Estimates, from a fitted model

# ML-estimated heat conductivity [W/(m K)]; ML-estimated formation enthalpy [eV/atom]; ML-estimated linear thermal expansivity [10⁻⁶/K]; ML-estimated Debye θ [kelvin]; ML-estimated bulk modulus [GPa]
Be0.9Zn0.1O = 21.7 -2.98 7.5 1000 200
Fe2(SeO4)3 = 4.11 -1.01 11.2 370 47
YTeGe = 12.4 -1.13 13.0 270 61
Mg2Ge0.79Si0.21 = 3.90 -0.34 14.3 490 54
Ba3Sn2Te6 = 0.57 -1.21 16.4 140 25
Zn0.95Be0.05Se = 7.4 -0.86 8.2 280 66
Sc5Sb2In2 = 5.2 -0.81 12.9 290 72
HBiTeO = 1.20 -0.63 20.4 170 39